# Output of a DFT surrogate for real and hypothetical materials

At the ML-r2SCAN meta-GGA level, a neutral O vacancy in KAgO (I4/mmm) (O-rich) shows a formation energy of 2.99 eV. At the ML-r2SCAN meta-GGA level, the La₂FeZr₄Sc₂ (101) surface (I4/mmm, #139) shows a work function of 3.12 eV. At the ML-r²SCAN+rVV10 with HSE06 band edges level, the ZnO(10-10)/SrWO₄(101) heterojunction shows a valence-band edge of ZnO above that of SrWO₄ of 1.27 eV. According to ML-r2SCAN meta-GGA, amorphous Si39Y38Mg23 oxide (remark: a learned potential made the glass) has an energy of formation (E_form) of -3.29 eV per atom. According to ML-r2SCAN meta-GGA, Ni₁₄CuGa (Amm2, #38) has a predicted band gap E_g of 0.00 eV. At the ML model of the study of a defect (r²SCAN, against HSE06's band edges) level, Pt substituting for Ga (Pt_Ga) in Ag₂Ga₂SeS₃ (C2, #5) (remark: further charges may be stable) shows a formation energy of the defect with the Fermi level at mid-gap, under growth conditions that favour it of 2.28 eV. According to ML-r²SCAN+rVV10 with HSE06 band edges, Ti(0001) on Sr₂B₂O₅(001) (remark: this method failed a lab check) has a Φ_Bn of 1.07 eV. According to ML-r2SCAN meta-GGA, BaEu3ThGa3Hg2 (P42/nnm) has an E_form of -0.52 eV per atom. According to ML-HSE06 hybrid DFT, MgGa₃SnP₅ (P1, #1) has a high-frequency dielectric constant of 8.7. At the ML-r²SCAN+rVV10 with HSE06 band edges level, Mn on Al's site in K3AlAs2 (P-1) (remark: further charges may be stable) shows a (0/+) donor level above the valence band of 0.36 eV. At the ML-r²SCAN with HSE06 band edges level, Te substituting for Bi (Te_Bi) in silver bismuth selenide (R-3m, #166) (in the growth that favours it most) (remark: further charges may be stable) shows a defect formation enthalpy with the Fermi energy at midgap of 0.75 eV. According to ML-HSE06 hybrid DFT, Rb2Nd6Sc2Se12S (C2/m) (remark: 4f levels left out) has a predicted band gap E_g of 2.16 eV.